Neural-network predictions

TiPtAuZn (F-43m) / ML-r2SCAN meta-GGA / solar absorptivity of the opaque material 41 %